Machine-learning estimates, not calculations

With ML-predicted r²SCAN+rVV10, we obtain for P6/mmm ScB2(11-20) on Fm-3m LaH2(111) an ideal work of separation of 2 J/m^2.
Calculations on Ca(001) on PbWO4(001) (scheelite structure) with ML-predicted r²SCAN+rVV10 (remark: this method failed a lab check: a work of adhesion's change between two substrates) yield an ideal work of separation of 1.5 J/m^2.
Calculations on Fm-3m TiC(100) on Fm-3m ScSb(100) with ML-predicted r²SCAN+rVV10 yield an ideal work of separation of 1.5 J/m^2.
With ML-predicted r²SCAN+rVV10, we obtain for cubic PrMg (110)/cubic ZrN (100) an ideal work of separation of 1.9 J/m^2.
With ML-predicted r²SCAN+rVV10, we obtain for cubic V<sub>3</sub>Sb (110)/TiSi<sub>2</sub> (010) [Fddd] an ideal work of separation of 5.1 J/m^2.
Calculations on Co (0001)/VSi<sub>2</sub> (0001) with ML-predicted r²SCAN+rVV10 (remark: this method has passed no lab check, and failed one on pairs that react) yield an ideal work of separation of 4.4 J/m^2.
With ML-predicted r²SCAN+rVV10, we obtain for I4/mmm TiAl3(001) on Pnma CaZrO3(100) (remark: this method failed a lab check: work of separation) an ideal work of separation of 1.7 J/m^2.
With ML-predicted r²SCAN+rVV10, we obtain for Fddd RuGa2(010) on P-3m1 CaMg2Bi2(10-11) an ideal work of separation of 1.4 J/m^2.
With ML-predicted r²SCAN+rVV10, we obtain for cubic Rb<sub>2</sub>S (111)/rhombohedral InBO<sub>3</sub> (10-11) an ideal work of separation of 1.2 J/m^2.
Calculations on trigonal Ti<sub>2</sub>O (0001)/hexagonal K<sub>3</sub>Bi (0001) with ML-predicted r²SCAN+rVV10 (remark: this method failed a lab check: work of separation) yield an ideal work of separation of 0.9 J/m^2.
With ML-predicted r²SCAN+rVV10, we obtain for tetragonal Pt<sub>2</sub>Si (101)/rhombohedral NaRhO<sub>2</sub> (0001) (remark: this method failed a lab check: work of separation) an ideal work of separation of 1.1 J/m^2.
Calculations on hexagonal NbGe<sub>2</sub> (0001)/trigonal PtSe<sub>2</sub> (0001) with ML-predicted r²SCAN+rVV10 yield an ideal work of separation of 1 J/m^2.
With ML-predicted r²SCAN+rVV10, we obtain for Y (0001)/YOF (0001) (remark: this method failed a lab check: a work of adhesion's change between two substrates) an ideal work of separation of 0.8 J/m^2.
With ML-predicted r²SCAN+rVV10, we obtain for Fm-3m Ir2P(111) on R3m NiS(02-21) an ideal work of separation of 2.4 J/m^2.
With ML-predicted r²SCAN+rVV10, we obtain for Fd-3m LaRu2(110) on Pnma Cr3C(011) an ideal work of separation of 4.7 J/m^2.
With ML-predicted r²SCAN+rVV10, we obtain for Pnnm InS(101) on F-43m CdS(110) an ideal work of separation of 0.5 J/m^2.
With ML-predicted r²SCAN+rVV10, we obtain for Fm-3m Rh(110) on P6/mmm NbAu2(10-10) an ideal work of separation of 6 J/m^2.
With ML-predicted r²SCAN+rVV10, we obtain for monoclinic NbTe<sub>2</sub> (20-1)/orthorhombic Al<sub>2</sub>TiO<sub>5</sub> (010) (remark: this method failed a lab check: work of separation) an ideal work of separation of 0.4 J/m^2.
With ML-predicted r²SCAN+rVV10, we obtain for cubic Cs (100)/hexagonal AuSn (10-10) an ideal work of separation of 1.1 J/m^2.
Calculations on TiAl (101)/Al-terminated Nb<sub>2</sub>AlC (0001) with ML-predicted r²SCAN+rVV10 (remark: this method has passed no lab check, and failed one on pairs that react) yield an ideal work of separation of 3.3 J/m^2.
Calculations on Ag (001)/NiSi (210) with ML-predicted r²SCAN+rVV10 (remark: this method has passed no lab check, and failed one on pairs that react) yield an ideal work of separation of 2.2 J/m^2.
With ML-predicted r²SCAN+rVV10, we obtain for P63/mmc WB2(10-12) on Fm-3m Ag(100) an ideal work of separation of 2.6 J/m^2.
With ML-predicted r²SCAN+rVV10, we obtain for orthorhombic Ti<sub>9</sub>Se<sub>2</sub> (010)/hexagonal Hf<sub>3</sub>Al<sub>3</sub>C<sub>5</sub> (0001) an ideal work of separation of 2.2 J/m^2.
Calculations on tetragonal CuInS<sub>2</sub> (110)/tetragonal BaTiO<sub>3</sub> (110) with ML-predicted r²SCAN+rVV10 yield an ideal work of separation of 1.2 J/m^2.
Calculations on hexagonal Zr (10-10)/rhombohedral SrNiF<sub>6</sub> (11-20) with ML-predicted r²SCAN+rVV10 (remark: this method failed a lab check: work of separation) yield an ideal work of separation of 6.2 J/m^2.
Calculations on F-43m ScNiBi(110) on P42/mnm TiO2(110) with ML-predicted r²SCAN+rVV10 yield an ideal work of separation of 1.8 J/m^2.
With ML-predicted r²SCAN+rVV10, we obtain for orthorhombic WP<sub>2</sub> (010)/cubic SrO (100) (remark: this method failed a lab check: work of separation) an ideal work of separation of 0.6 J/m^2.
Calculations on orthorhombic ZrSi (001)/cubic Pt (100) with ML-predicted r²SCAN+rVV10 yield an ideal work of separation of 5.2 J/m^2.
Calculations on tetragonal NbRu (110)/trigonal Ti<sub>3</sub>O (0001) with ML-predicted r²SCAN+rVV10 yield an ideal work of separation of 4.9 J/m^2.
Calculations on P63/mmc Ti(10-11) on Fm-3m PbS(111) with ML-predicted r²SCAN+rVV10 (remark: this method failed a lab check: work of separation) yield an ideal work of separation of 2.8 J/m^2.
With ML-predicted r²SCAN+rVV10, we obtain for hexagonal TiB<sub>2</sub> (0001)/rhombohedral MoS<sub>2</sub> (0001) (remark: this method failed a lab check: work of separation) an ideal work of separation of 3.3 J/m^2.
Calculations on monoclinic NbAs<sub>2</sub> (001)/TiSi<sub>2</sub> (001) [Cmcm] with ML-predicted r²SCAN+rVV10 yield an ideal work of separation of 2.7 J/m^2.